Neural-network predictions for known or invented materials (not first-principles results)

* (411)-oriented HgS2O7 surface [I-43m]: ML-DFT-r2SCAN surface energy 0.18 J/m²